Q: What does ML-r2SCAN+rVV10 give for CoGaTaS5 in R3m?
A: The predicted VBM–CBM gap is 0.0 eV.

Q: What does ML-r2SCAN+rVV10 give for Sr2Bi2O5 in Ima2?
A: The B_0 is 62 GPa.